Estimates, from a fitted model

For each compound: ML-estimated volume modulus [GPa]; ML-estimated total thermal conductivity [W/(m K)]
BaGe3S9Zr: 34.6 0.83
Ca3Zn0.42Ni1.58O6: 139 2.20
Mg3Ir2: 114 22.5
MoPbSe3 [Pnma, orthorhombic]: 47.1 1.15
Cr3LaO6: 175 3.68
MnFeO3: 176 6.5
Nb2Ru5Ta4: 250 14.2
ErLaRu2S7: 90 1.75